Learned estimates of DFT results for real and hypothetical materials (not calculations).

ML-r2SCAN with HSE06 band edges predicts that As$_\text{S}$ in trigonal BaSb$_2$S$_6$ [P$\bar{3}$1m] (remark: further charges may be stable) has a (-/0) level relative to the valence band maximum of 1.4 eV.
ML-HSE06 gives Nb$_\text{W}$ in hexagonal ZnWN$_2$ [P6$_3$/mmc] (remark: further charges may be stable) a (-/0) level relative to the valence band maximum of 0.0 eV.
ML-r2SCAN+rVV10 with HSE06 band edges predicts that Sn$_\text{As}$ in tetragonal Cd$_2$GeSiAs$_4$ [I$\bar{4}$] (remark: further charges may be stable) has a (-/0) level relative to the valence band maximum of 0.5 eV.
ML-r2SCAN+rVV10 with HSE06 band edges gives N$_\text{Se}$ in triclinic Nb$_2$Se$_9$ [P$\bar{1}$] (remark: further charges may be stable) a (-/0) level relative to the valence band maximum of 1.0 eV.
ML-DD-RSH-CAM gives Li$_\text{Zn}$ in monoclinic Ca$_5$ZnO$_6$ [C2/m] (remark: further charges may be stable) a (-/0) level relative to the valence band maximum of 1.5 eV.
ML-r2SCAN with HSE06 band edges predicts that As$_\text{Bi}$ in triclinic Sr$_2$BiAs$_3$O$_{11}$ [P$\bar{1}$] (remark: further charges may be stable) has a (-/0) level relative to the valence band maximum of 3.7 eV.
ML-r2SCAN with HSE06 band edges predicts that Nb$_\text{Zr}$ in orthorhombic Zr$_3$Sn$_5$O$_{16}$ [Cmmm] (remark: further charges may be stable) has a (-/0) level relative to the valence band maximum of 4.1 eV.
ML-r2SCAN+rVV10 with HSE06 band edges gives V$_\text{Sn}$ in orthorhombic Ca$_2$SnGeTe$_4$ [Imma] (remark: further charges may be stable) a (-/0) level relative to the valence band maximum of 0.0 eV.
ML-HSE06 predicts that Sn$_\text{S}$ in monoclinic RuPS [P2$_1$/c] (remark: further charges may be stable) has a (-/0) level relative to the valence band maximum of 0.5 eV.
ML-HSE06 predicts that Li$_\text{Zn}$ in tetragonal Zn$_2$GeSiP$_4$ [I$\bar{4}$] (remark: further charges may be stable) has a (-/0) level relative to the valence band maximum of 0.0 eV.
ML-r2SCAN with HSE06 band edges predicts that C on O's site in Ba3(AsO4)2 [R-3m] (remark: further charges may be stable) has a (-/0) level relative to the valence band maximum of 4.1 eV.
ML-HSE06 gives N on S's site in Mg2SeS [P3m1] (remark: further charges may be stable) a (-/0) level relative to the valence band maximum of 0.9 eV.
ML-r2SCAN with HSE06 band edges gives O$_\text{Se}$ in tetragonal copper indium selenide [I$\bar{4}$2d] (remark: further charges may be stable) a (-/0) level relative to the valence band maximum of 1.1 eV.
ML-r2SCAN+rVV10 with HSE06 band edges predicts that Ir on Se's site in Mg2P2Se6 [R-3] (remark: further charges may be stable) has a (-/0) level relative to the valence band maximum of 1.5 eV.
ML-HSE06 predicts that Zr$_\text{i}$ in triclinic Sn$_3$ZrO$_8$ [P$\bar{1}$] (remark: further charges may be stable) has a (-/0) level relative to the valence band maximum of 3.8 eV.
ML-r2SCAN with HSE06 band edges gives Nb$_\text{Si}$ in monoclinic calcium magnesium disilicate [C2/c] (remark: further charges may be stable) a (-/0) level relative to the valence band maximum of 5.7 eV.
ML-r2SCAN+rVV10 with HSE06 band edges predicts that Li$_\text{Cd}$ in tetragonal AgCuCdSiTe$_4$ [I$\bar{4}$] (remark: further charges may be stable) has a (-/0) level relative to the valence band maximum of 0.0 eV.
ML-r2SCAN with HSE06 band edges predicts that V$_\text{Mo}$ in monoclinic Ca$_2$SnMoO$_6$ [P2$_1$/c] (remark: further charges may be stable) has a (-/0) level relative to the valence band maximum of 1.3 eV.
ML-HSE06 predicts that V$_\text{F}$ in orthorhombic TlC$_6$F$_5$ [Cmcm] (remark: further charges may be stable) has a (-/0) level relative to the valence band maximum of 3.1 eV.
ML-HSE06 gives Cr$_\text{Ta}$ in orthorhombic bismuth orthotantalate [Pnna] (remark: further charges may be stable) a (-/0) level relative to the valence band maximum of 1.4 eV.
ML-r2SCAN with HSE06 band edges predicts that B on As's site in CoAs2 [P21/c] (remark: further charges may be stable) has a (-/0) level relative to the valence band maximum of 0.1 eV.
ML-r2SCAN with HSE06 band edges gives Bi$_\text{Zn}$ in cubic zinc gallium oxide [Fd$\bar{3}$m] (remark: further charges may be stable) a (-/0) level relative to the valence band maximum of 4.5 eV.
ML-r2SCAN with HSE06 band edges predicts that N$_\text{i}$ in tetragonal gallium(III) nitride [P4$_2$/mnm] (remark: further charges may be stable) has a (-/0) level relative to the valence band maximum of 2.4 eV.
ML-HSE06 gives Ca on K's site in K2CaH4 [I4/mmm] (remark: further charges may be stable) a (-/0) level relative to the valence band maximum of 4.5 eV.
ML-r2SCAN with HSE06 band edges gives N$_\text{P}$ in monoclinic LaSiP$_3$ [P2$_1$/c] (remark: further charges may be stable) a (-/0) level relative to the valence band maximum of 1.4 eV.
ML-DD-RSH-CAM predicts that vanadium incorporated on the Y sublattice in tetragonal LiYS$_2$ [I$\bar{4}$2d] (remark: further charges may be stable) has a (-/0) level relative to the valence band maximum of 2.5 eV.
ML-r2SCAN with HSE06 band edges predicts that Se$_\text{Ga}$ in orthorhombic silver gallium diselenide (remark: further charges may be stable) has a (-/0) level relative to the valence band maximum of 0.8 eV.
ML-DD-RSH-CAM predicts that O$_\text{i}$ in tetragonal Na$_2$Li$_3$La$_3$Y$_2$O$_{10}$ [P4/mmm] (remark: further charges may be stable) has a (-/0) level relative to the valence band maximum of 2.5 eV.
ML-HSE06 gives Co$_\text{Zn}$ in cubic ordered ZnTe$_{0.75}$Se$_{0.25}$ [P$\bar{4}$3m] (remark: further charges may be stable) a (-/0) level relative to the valence band maximum of 1.6 eV.
ML-r2SCAN with HSE06 band edges gives Sr$_\text{K}$ in tetragonal KLuGe$_2$O$_6$ [P$\bar{4}$2m] (remark: further charges may be stable) a (-/0) level relative to the valence band maximum of 4.8 eV.
ML-r2SCAN with HSE06 band edges predicts that N$_\text{Hf}$ in cubic HfN$_2$O$_7$ [Pa$\bar{3}$] (remark: further charges may be stable) has a (-/0) level relative to the valence band maximum of 2.6 eV.